rubidium arsenate(100) surface in Pnma, from the bulk band edges
functional: ML-HSE06
ionization potential (IP): 6.01 eV

KLu<sub>2</sub>Nb<sub>3</sub>C<sub>2</sub>O<sub>12</sub>(30-32) surface in P-6c2, from the bulk band edges
functional: ML-HSE06
ionization potential (IP): 5.10 eV